ML-r²SCAN predicts that LaBiS3 [P2_1/m] has a dE_g/dP of 2 meV/GPa.